The numbers that follow are not calculations or measurements: all are machine-learned estimates of what the specified method would give. Some random noise has been added.

In surrogate r2SCAN+rVV10, the relaxed work of separation (impurity left on the energetically preferred surface) associated with a film of CoAl(110) on MoB2(10-14) (rhombohedral MoB2 structure) with 7.1 atoms of N per square nanometre at the interface (remark: this method has passed no lab check, and failed one on pairs that react) is about 2.77 J/m².
For the Li_Ge substitutional defect and a single Y atom replacing Ge on neighbouring sites in germanium, the surrogate HSE06 pairing energy (isolated neutral defects minus neutral pair, positive if bound) is 2.8 eV.
Surrogate HSE06 | one Fe atom in place of a host Si atom paired with an interstitial Pt atom at nearest-neighbour distance in SiGe, ordered as zinc blende (the real alloy is random) | binding energy (cost of moving the two defects far apart, all species neutral) | about 1.71 eV
For reference, the surrogate r2SCAN+rVV10 work of separation after relaxation for Pb(001) deposited over 5.8e14 atoms/cm² of Si on TiO2-ended cubic perovskite-type SrTiO3(001) (remark: this method failed a lab check: a work of adhesion's change between two substrates) is about 0.80 J/m².
Based on surrogate r2SCAN, the interfacial work of separation for Au(111)/rock salt-type NbN(001) with O at 0.62 monolayer coverage between film and substrate (remark: not checked against measurements) is estimated at about 0.3 J/m2.
Going by surrogate HSE06, the neutral-pair binding energy for the Cu-on-Si substitution directly beside a single F atom replacing Ge in SiGe (F-43m) should be 2.1 eV.
For the neutral complex binding energy for Mn occupying one Zn site adjacent to Ge substituting for Zn in zinc-blende ZnS, the surrogate HSE06 value is 1.40 eV.
With surrogate HSE06, the pairwise binding energy for a pair of adjacent defects in Ge comprising Br occupying one Ge site and one Fe atom in an interstitial position (remark: all defects neutral) is about 1.92 eV.
Applied to the Ta_i defect next to Ba on a host lattice site in Ge, surrogate HSE06 gives the pair binding energy (neutral charge states, negative if unbound) as 2.26 eV.
For the Pb(111)-on-CrB-type NbB(010) interface carrying 7.2 F atoms per square nanometre (remark: this method has passed no lab check, and failed one on pairs that react), the relaxed work of separation at the surrogate r2SCAN+rVV10 level of theory is 1.0 J/m2.
